A fitted model's guesses for possibly hypothetical materials (not first-principles results).

According to ML-r2SCAN with HSE06 band edges, F on O's site in Al5HSeO7 (space group P63mc) (remark: further charges may be stable) has a transition level above valence band (+1/0) of 3.70 eV. At the ML-hybrid DFT (HSE06) level, Se on N's site in AlN (space group F-43m) (remark: further charges may be stable) shows a transition level above valence band (+1/0) of 4.49 eV. At the ML-r2SCAN with HSE06 band edges level, a Zn substitutional on Cd (ZnCd) in BeCdSi2P4 (space group I-4, no. 82) (remark: further charges may be stable) shows a transition level above valence band (+1/0) of 0.01 eV. At the ML-hybrid DFT (HSE06) level, In on Cd's site in Mg2HgCdS4 (space group I-42m) (remark: further charges may be stable) shows a transition level above valence band (+1/0) of 2.57 eV. At the ML-hybrid DFT (HSE06) level, a C substitutional on N (CN) in K2B4N5H (space group Pnma, no. 62) (remark: further charges may be stable) shows a transition level above valence band (+1/0) of 0.09 eV. At the ML-hybrid DFT (HSE06) level, Cl on S's site in SrB2S4 (space group P21/c) (remark: further charges may be stable) shows a transition level above valence band (+1/0) of 2.59 eV. According to ML-hybrid DFT (HSE06), an In substitutional on Sn (InSn) in CdSnAsP (space group I212121, no. 24) (remark: further charges may be stable) has a transition level above valence band (+1/0) of 0.01 eV. At the ML-hybrid DFT (HSE06) level, antisite Se on the Mg sublattice (SeMg) in BaMgSe2 (space group Pmc21, no. 26) (remark: further charges may be stable) shows a transition level above valence band (+1/0) of 0.62 eV. At the ML-r2SCAN with HSE06 band edges level, a Zn substitutional on Cu (ZnCu) in Cu2SnSiS4 (space group P3121, no. 152) (remark: further charges may be stable) shows a transition level above valence band (+1/0) of 1.96 eV. At the ML-DD-RSH-CAM level, Ca on Se's site in Ca2TiSe4 (space group P21) (remark: further charges may be stable) shows a transition level above valence band (+1/0) of 2.35 eV. According to ML-hybrid DFT (HSE06), a Bi interstitial (Bi_i) in MgTaBi3P2O13 (space group C2/m, no. 12) (remark: further charges may be stable) has a transition level above valence band (+1/0) of 3.61 eV. According to ML-r2SCAN with HSE06 band edges, a S interstitial (S_i) in Y2CuInS4 (space group Cmcm, no. 63) (remark: further charges may be stable) has a transition level above valence band (+1/0) of 0.15 eV.